Machine-learning estimates, not calculations

When zirconium diffusing interstitially in SiC (silicon carbide) in P6_3mc (4H, singly positive) is calculated with ML-predicted r²SCAN, the migration barrier is 2.32 eV.